Machine-learning estimates, not calculations

1. baddeleyite-type HfO2, interstitial Cu next to interstitial F: ML-predicted HSE06 (remark: shallow levels aren't counted) 0/-2 level relative to the VBM 5.06 eV
2. β-Ga2O3, C_O-V_Ga complex: surrogate HSE06 (remark: shallow levels aren't counted) transition level above valence band (+4/+3) 1.6 eV
3. diamond, extra, interstitial Mn atom next to an O atom at an interstitial site: ML-estimated HSE06 (remark: shallow levels aren't counted) +1/0 thermodynamic level (from VBM) 2.94 eV
4. α-Al2O3 (R-3c), Br on O's site next to Sn on Al's site: ML-estimated HSE06 (remark: shallow levels aren't counted) thermodynamic +2/0 level above the valence band 5.1 eV
5. zinc-blende GaAs, C on As's site next to F on As's site: estimated HSE06 (remark: shallow levels aren't counted) 0/-1 level, VBM-referenced 0.96 eV
6. ZnS (F-43m), -2 state of Zn-site Nb with an adjacent Zn vacancy, zinc-blende: surrogate HSE06 long-range migration barrier 1.6 eV
7. wurtzite AlN (P63mc), Mg_Al substitution paired with Mn on the Al site: ML-estimated HSE06 neutral binding energy 1.33 eV
8. HfZrO4 (Pc), interstitial H paired with an extra, interstitial Mn atom, an ordered alloy: ML-estimated HSE06 (remark: shallow levels aren't counted) E(+5/+4) − E_VBM 1.37 eV